ML estimates for known or invented materials:

the interface between PdCu3 and InGaP2(001) was studied in ML-r²SCAN, where its interface energy equals 0.52 J/m².

Gd2In4SnRh (space group P63mc) was studied in ML-r²SCAN, where its bulk modulus equals 75 GPa.

Within ML-r²SCAN, Zr2CrNi9 intermetallic (space group P4/mmm, #123) is found to have a predicted band gap of 0.00 eV.

Within ML-r²SCAN, La0.36Si0.35Y0.29O0.855N0.547 glass (remark: a learned potential made the glass) is found to have a formation energy of -2.66 eV/atom.

Within ML-r²SCAN, the (Li_B + B_Li) defect complex in lithium cobalt boride Li2Co3B2 (space group Pbam, #55) (charge: 0) is found to have an energy to exchange two nearby atoms of 1.97 eV.

Within ML-r²SCAN, the (11-1) surface of Ag2MnCoO4 (space group P2/m) is found to have an ionization potential of 4.94 eV.

Within ML-r²SCAN, the lithium uranium fluoride Li2UF8 (space group I4/mmm, #139) is found to have a mean electron effective mass of 35 electron masses.

a Nb(110) contact to ML SnSe was studied in ML-r²SCAN+rVV10 with HSE06 band edges (remark: this method failed a lab check), where its electron barrier equals 0.73 eV.

Within ML-r²SCAN, Pd3B on O-terminated diamond(001) is found to have an interface energy of -0.81 J/m².

Within ML-r²SCAN with HSE06 band edges, ScGa on 6H-SiC(000-1) (remark: this method failed a lab check) is found to have an electron barrier of 1.02 eV.

Within ML-r²SCAN+rVV10, a CoSi2(111) contact to ML WSi2N4 is found to have a unrelaxed work of separation of 0.34 J/m².

MgIn on GaN(0001) was studied in ML-r²SCAN with HSE06 band edges (remark: this method failed a lab check), where its electron barrier equals 1.22 eV.